Output of a DFT surrogate (not simulated directly).

CeHBr2 [Cm] by ML-r2SCAN+rVV10 => distance to the next valence band of its spin 0.059 eV
Ba2GeTe5 [Cm] by ML-DD-r2SCANH with spin-orbit coupling => excess of the least direct gap over the band gap by DD-r2SCANH 0.063 eV